Surrogate-model predictions

{"compound": "tetragonal Mo5Si3(101)/face-centered cubic Pt(111) interface", "method": "ML-r²SCAN+rVV10", "work of separation [J/m^2]": 4.92}
{"compound": "Cmcm Sr3Sn2O7(100) on Fd-3m MgAl2O4(100)", "method": "ML-r²SCAN+rVV10", "work of separation [J/m^2]": 1.8}
{"compound": "I4/mcm W5Si3(100) on Fm-3m GdSb(100)", "method": "ML-r²SCAN+rVV10", "work of separation [J/m^2]": 2.46}
{"compound": "face-centered cubic Rh(111)/orthorhombic Sr2Si(010) interface", "method": "ML-r²SCAN+rVV10", "remark": "this method failed a lab check: work of separation", "work of separation [J/m^2]": 3.09}
{"compound": "Pd(111) on YOF(0001) (rhombohedral oxyfluoride type)", "method": "ML-r²SCAN+rVV10", "remark": "this method failed a lab check: a work of adhesion's change between two substrates", "work of separation [J/m^2]": 0.62}
{"compound": "orthorhombic PbCl2(001)/B1 LiF(100) interface", "method": "ML-r²SCAN+rVV10", "work of separation [J/m^2]": 0.26}
{"compound": "orthorhombic FeAl6(001)/cubic Ir(111) interface", "method": "ML-r²SCAN+rVV10", "work of separation [J/m^2]": 5.15}
{"compound": "cubic NiAl(110)/orthorhombic SrCaGe(001) interface", "method": "ML-r²SCAN+rVV10", "remark": "this method failed a lab check: work of separation", "work of separation [J/m^2]": 1.46}
{"compound": "cubic TmAu(111)/monoclinic Ga4GeO8(20-1) interface", "method": "ML-r²SCAN+rVV10", "remark": "this method failed a lab check: work of separation", "work of separation [J/m^2]": 1.67}
{"compound": "Fm-3m LaMg3(100) on Fm-3m LaBi(100)", "method": "ML-r²SCAN+rVV10", "work of separation [J/m^2]": 1.19}
{"compound": "orthorhombic CoGe2(110)/tetragonal AgAlS2(101) interface", "method": "ML-r²SCAN+rVV10", "remark": "this method failed a lab check: work of separation", "work of separation [J/m^2]": 1.51}
{"compound": "cubic BaMoO3(100)/chalcopyrite AgInTe2(001) interface", "method": "ML-r²SCAN+rVV10", "remark": "this method failed a lab check: work of separation", "work of separation [J/m^2]": 0.91}
{"compound": "rhombohedral MgPdF6(11-20)/cubic NaF(100) interface", "method": "ML-r²SCAN+rVV10", "work of separation [J/m^2]": 0.31}
{"compound": "tetragonal LiOH(001)/rhombohedral AlF3(01-12) interface", "method": "ML-r²SCAN+rVV10", "work of separation [J/m^2]": 0.19}
{"compound": "β-Li3Sb(110)/orthorhombic Ca3SiO(110) interface", "method": "ML-r²SCAN+rVV10", "work of separation [J/m^2]": 0.87}
{"compound": "Fm-3m Pt(110) on R3c Ag3AsS3(11-20)", "method": "ML-r²SCAN+rVV10", "remark": "this method failed a lab check: work of separation", "work of separation [J/m^2]": 2.14}